ScLiF6 [R-3], (10-14) face, from the bulk band edges; ML-HSE06; E_vac − E_VBM 11.38 eV
HfSe2 [I4/mmm], Se and Hf on each other's sites, charge: 0; ML-r²SCAN; site-exchange energy for two neighboring atoms 6.68 eV